These calculated values have been blurred a little, so none is exact

## α-quartz silica [P3_221], complex formed by a substitutional S impurity at the O site and Na in an interstitial position
approximate HSE06 results
association energy for S_O^{×} + Na_i^{×} ⇌ (S_O-Na_i)^{×} (energy cost of separating the pair): 0.32 eV